Machine-learning estimates, not calculations

At the ML-r2SCAN+rVV10 level, VH2(111) [Fm-3m]/SnSe(100) [Pnma] (remark: this method failed a lab check: work of separation) shows a work of separation of 0.53 J/m².